Estimates for ideal, clean interfaces

Task: estimate the ML-r2SCAN+rVV10 result for the Na(110)/Mo5Si3(101) interface (remark: this method has passed no lab check, and failed one on pairs that react).
Answer: work of separation 1.52 J/m²